Calculated results with some random noise added

formula & symmetry & case & functional & remark & result \\
\hline
monoclinic hafnium dioxide & - & migration of the Au interstitial, q = -1 & approximate DFT (r2SCAN) & The r2SCAN search in 96 sites also met a path whose top is at only about 1.6 eV & barrier to migration along the (1 0 0) plane 1.77 eV \\
alpha-aluminium oxide & - & nearest-neighbor Hf$_{\mathrm{Al}}$–Zr$_{\mathrm{Al}}$ pair & approximate hybrid DFT (HSE06) & - & binding energy E$_b$ (energy cost of separating the pair) for neutral pair from neutral constituents 1.8 eV \\
4H-SiC & P63mc & C on Si's site next to Sc on Si's site & approximate hybrid DFT (HSE06) & - & (0/1-) CTL above the VBM 1.6 eV \\
SiO2 & P3221 & S migration by the vacancy mechanism, α-quartz, on O's site, paired with a vacancy of O, charge +2 & approximate DFT (r2SCAN) & r2SCAN's barrier changed by +0.54 eV from the smaller supercell to the larger, so it may not be converged in the cell's size; The r2SCAN search in 72 sites also met a path whose top is at only about 2.7 eV; The lowest form's or the saddle's largest moves, in the smaller cell and then in HSE06, add up to over 0.8 Å, so HSE06's value is less sure & barrier to long-range migration in three dimensions 3.86 eV \\
monoclinic ZrO2 & P21/c & Sc on Zr's site next to Ti on Zr's site & approximate hybrid DFT (HSE06) & - & binding energy E$_b$ (energy cost of separating the pair) for neutral pair from neutral constituents 0.2 eV \\